Machine-learning estimates, not calculations

{"formula": "Fd-3m YIr2(111) on I41md TaAs(001)", "xc": "ML-r2SCAN+rVV10", "work of separation [J m-2]": 3.7}
{"formula": "P63/mmc Nb2GaC(0001) on P212121 Ag2SiO3(001)", "xc": "ML-r2SCAN+rVV10", "remark": "this method failed a lab check: work of separation", "work of separation [J m-2]": 3.46}
{"formula": "Pm-3m PdCu3(100) on I4/mmm Rb2HgO2(001)", "xc": "ML-r2SCAN+rVV10", "remark": "this method failed a lab check: work of separation", "work of separation [J m-2]": 0.4}
{"formula": "Fm-3m TbAs(100) on Im-3m Nb(100)", "xc": "ML-r2SCAN+rVV10", "work of separation [J m-2]": 2.45}